Estimates, from a fitted model

For each compound: ML-estimated band gap E_g [eV]; ML-estimated static relative permittivity
R-3m RbEuTe$_{2}$: 1.2 9.3
Zn0.3Mg0.7WO4: 4.1 13.0
Te2.97B2S0.03: 1.3 10.4
ZrS$_{1.81}$Te$_{0.19}$: 1.1 33.4
Na$_{2}$InBSe$_{4}$: 2.5 10.7
AgBi$_{5}$Te$_{4}$Se$_{4}$: 0.29 69
Zr2Ga2O7: 4.8 24.4
Ga$_{0.98}$B$_{0.02}$BiTeO$_{6}$: 3.5 25.4
P6$_{1}$ Ga$_{0.03}$In$_{1.97}$Se$_{3}$: 1.9 12.8
LiTiAg$_{3}$Se$_{4}$: 1.7 8.0
VCoSe: 0.32 19.6
Cs2Li6ZnPb3Se11: 1.1 11.9
Mg$_{3}$Zn$_{12}$GeTe$_{15}$Se$_{2}$: 1.9 10.2
Li2SeS3: 2.2 10.7
Ca$_{2}$SmGaTe$_{5}$: 1.1 16.8
La$_{2}$Ga$_{0.3234}$Al$_{0.0066}$SbS$_{5}$: 1.9 22.6
Li$_{3}$La$_{2}$Ga$_{3}$O$_{9}$: 4.9 17.2
Cu$_{1.92}$O$_{0.9}$N$_{0.1764}$I$_{0.0036}$: 2.3 7.8
Zr$_{0.99}$Mo$_{0.01}$Br$_{3.1}$: 1.0 8.2
P4$_{3}$2$_{1}$2 Cd$_{0.9}$Zn$_{0.1}$As$_{2}$: 1.1 16.0
Fm-3m Rb0.7Cs0.3Br: 6.8 5.1
CaEr$_{2}$O$_{4}$: 5.5 20.0
RbBaF$_{3}$: 9.9 8.3
KSrB$_{5}$SeO$_{11}$: 4.5 6.6